# Neural-network predictions for real and hypothetical materials (not calculations)

Formula & Space group & System & Functional & Remark & Result \\
\hline
La1 Sb1 Sr1 Te1 & R3m & Y-for-Sr substitution, growth conditions most conducive to defect formation & ML-r²SCAN+rVV10 with HSE06 band edges & further charges may be stable & defect formation energy with EF halfway between the VBM and CBM -0.2 eV \\
Ba3Zr2O7 & I4/mmm & Cl on O's site, in the growth that favours it most & ML-r²SCAN with HSE06 band edges & further charges may be stable & defect formation energy with EF halfway between the VBM and CBM -0.1 eV \\
Hf2 N3 Nb1 O2 & Cmcm & Ta-for-Hf substitution & an ML model of the study of a defect (r²SCAN, against HSE06's band edges) & further charges may be stable & defect formation enthalpy at mid-gap EF under the growth conditions most favourable to the defect -0.1 eV \\
Na8 Nb7 O24 Ta1 & R3 & Zr-for-Ta substitution, growth conditions most conducive to defect formation & ML-r²SCAN with HSE06 band edges & further charges may be stable & defect formation energy with EF halfway between the VBM and CBM 0.5 eV \\
Pd1 Rb1 S4 V1 & I4/mcm & S interstitial & an ML model of the study of a defect (r²SCAN, against HSE06's band edges) & further charges may be stable & defect formation enthalpy at mid-gap EF under the growth conditions most favourable to the defect 1.0 eV \\
S2 Si1 & P-1 & antisite Si on the S sublattice, growth conditions most conducive to defect formation & ML-r²SCAN+rVV10 with HSE06 band edges & further charges may be stable & defect formation energy with EF halfway between the VBM and CBM 2.5 eV \\
Ge1 O5 Sn3 & P21 & As-for-Ge substitution & an ML model of the study of a defect (r²SCAN, against HSE06's band edges, with one trapped carrier's self-interaction removed) & further charges may be stable & defect formation enthalpy at mid-gap EF under the growth conditions most favourable to the defect 1.1 eV \\
Cu2 Mg1 Sn1 Te4 & I-42m & H interstitial, growth conditions most conducive to defect formation & ML-r²SCAN+rVV10 with HSE06 band edges & further charges may be stable & defect formation energy with EF halfway between the VBM and CBM 1.7 eV \\
Bi2 Ca2 Zn1 & Cmc21 & Zn-site vacancy, growth conditions most conducive to defect formation & ML-r²SCAN+rVV10 with HSE06 band edges & further charges may be stable & defect formation energy with EF halfway between the VBM and CBM 0.4 eV \\
CuZnBeSi4BN8 & Pmn21 & Fe on B's site & an ML model of the study of a defect (r²SCAN, against HSE06's band edges) & further charges may be stable & defect formation enthalpy at mid-gap EF under the growth conditions most favourable to the defect 0.2 eV \\
O2 Pd1 & Im-3 & N-for-O substitution, growth conditions most conducive to defect formation & ML-r²SCAN with HSE06 band edges & further charges may be stable & defect formation energy with EF halfway between the VBM and CBM 3.9 eV \\
ordered Mg0.25Zn0.75S & P-4m2 & antisite S on the Mg sublattice, growth conditions most conducive to defect formation & ML-r²SCAN with HSE06 band edges & further charges may be stable & defect formation energy with EF halfway between the VBM and CBM 2.0 eV \\
Y3ScO6 & Ia-3 & interstitial O, in the growth that favours it most & ML-r²SCAN with HSE06 band edges & further charges may be stable & defect formation energy with EF halfway between the VBM and CBM 0.4 eV \\
Ba1 O3 Sn1 & Pm-3m & O-site vacancy, growth conditions most conducive to defect formation & ML-r²SCAN with HSE06 band edges & further charges may be stable & defect formation energy with EF halfway between the VBM and CBM -1.2 eV \\
B4As3P & I-42m & C on P's site, in the growth that favours it most & ML-r²SCAN with HSE06 band edges & further charges may be stable & defect formation energy with EF halfway between the VBM and CBM 1.4 eV \\
AlPoI & Pnma & Mg on Al's site & an ML model of the study of a defect (r²SCAN+rVV10, against HSE06's band edges, with one trapped carrier's self-interaction removed) & further charges may be stable & defect formation enthalpy at mid-gap EF under the growth conditions most favourable to the defect 0.8 eV \\